Surrogate-model predictions

Formula  Space group  System  Theory  Remark  Result
4H-SiC  P6_3mc  nearest-neighbor Mg_{Si}–La_{C} pair  surrogate HSE  shallow levels aren't counted  transition level above valence band (+1/0) 1.24 eV
diamond cubic Si  -  nearest-neighbor Mn_{i}–Bi_{Si} pair  estimated HSE  -  binding energy (positive if they attract) (Fermi level at mid-gap) -0.16 eV
w-AlN  -  nearest-neighbor W_{Al}–Si_{Al} pair  estimated HSE  -  binding energy (positive if they attract) (Si_Al(+1) + W_Al(+3) → Si_Al–W_Al(+4)) -1.66 eV
ZrSiO4  I41/amd  Zn migration by the interstitial mechanism, zircon-type, charge +2  ML-estimated r²SCAN  -  migration barrier 0.06 eV
theta-Al2O3  -  nearest-neighbor Zr_{Al}–W_{Al} pair  ML-predicted HSE  shallow levels aren't counted  transition level above valence band (+2/+1) 3.85 eV
InGaZnO4  P2/m  Cd on Ga's site next to N on O's site, an ordered alloy  surrogate HSE  -  binding energy (positive if they attract) (between neutral defects) 0.56 eV
tetragonal ZrO2  P4_2/nmc  As–vacancy pair moving on the O sublattice, q=+3  estimated HSE  -  migration barrier 1.91 eV
YOF  R-3m  Ti migration by the interstitial mechanism, rhombohedral, charge +2  surrogate r²SCAN  -  migration barrier 1.93 eV